Estimates for ideal, clean interfaces

CaSO<sub>4</sub> (001) [Cmcm] covered by Ti<sub>2</sub>InN (0001) [P6<sub>3</sub>/mmc] by ML-estimated r2SCAN+rVV10 (remark: this method failed a lab check: work of separation) → interface separation energy 0.92 J/m2
SiO<sub>2</sub> (001) [I-42d] covered by Zr<sub>3</sub>Te (100) [I-4] by ML-estimated r2SCAN+rVV10 (remark: this method failed a lab check: work of separation) → interface separation energy 2.26 J/m2
LiF (100) [Fm-3m] covered by Cr (110) [Im-3m] by ML-estimated r2SCAN+rVV10 (remark: this method failed a lab check: work of separation) → interface separation energy 0.39 J/m2
NaMgF<sub>3</sub> (010) [Pnma] covered by LaRh<sub>2</sub> (100) [Fd-3m] by ML-estimated r2SCAN+rVV10 (remark: this method failed a lab check: work of separation) → interface separation energy 0.92 J/m2
P63/m Nb3Te4(10-10) on F-43m HfPdSn(110) by ML-estimated r2SCAN+rVV10 (remark: this method failed a lab check: work of separation) → interface separation energy 1.6 J/m2
Ga<sub>3</sub>PO<sub>7</sub> (11-20) [R3m] covered by K<sub>2</sub>PdCl<sub>4</sub> (001) [P4/mmm] by ML-estimated r2SCAN+rVV10 → interface separation energy 0.74 J/m2
P63/mmc ZrNi3(10-11) on I4/mmm Pa(101) by ML-estimated r2SCAN+rVV10 → interface separation energy 5.35 J/m2
CsS (010) [Immm] covered by Ti<sub>2</sub>O<sub>3</sub> (0001) [R-3c] by ML-estimated r2SCAN+rVV10 (remark: this method failed a lab check: work of separation) → interface separation energy 1.07 J/m2
Ni (001)/TiB (210) stack by ML-estimated r2SCAN+rVV10 (remark: this method has passed no lab check, and failed one on pairs that react) → work of interfacial separation per unit area 4.97 J/m2
InSb (111)A [F-43m] covered by Rh (111) [Fm-3m] by ML-estimated r2SCAN+rVV10 (remark: this method failed a lab check: work of separation) → interface separation energy 2.76 J/m2
BPO<sub>4</sub> (100) [I-4] covered by SrMg (100) [Pm-3m] by ML-estimated r2SCAN+rVV10 (remark: this method failed a lab check: work of separation) → interface separation energy 1.06 J/m2
K<sub>2</sub>PdCl<sub>4</sub> (201) [P4/mmm] covered by GeS (001) [Pnma] by ML-estimated r2SCAN+rVV10 → interface separation energy 0.36 J/m2
CuInS<sub>2</sub> (110) [I-42d] covered by YNiSb (110) [F-43m] by ML-estimated r2SCAN+rVV10 → interface separation energy 1.47 J/m2
TaS<sub>3</sub> (10-1) [P2<sub>1</sub>/m] covered by YB<sub>2</sub> (10-10) [P6/mmm] by ML-estimated r2SCAN+rVV10 → interface separation energy 2.75 J/m2
PdCu<sub>3</sub> (100) [Pm-3m] covered by Pd<sub>7</sub>Se<sub>4</sub> (100) [P2<sub>1</sub>2<sub>1</sub>2] by ML-estimated r2SCAN+rVV10 → interface separation energy 2.8 J/m2
AgBr (110) [Fm-3m] covered by Ba<sub>2</sub>ZnN<sub>2</sub> (001) [I4/mmm] by ML-estimated r2SCAN+rVV10 → interface separation energy 0.84 J/m2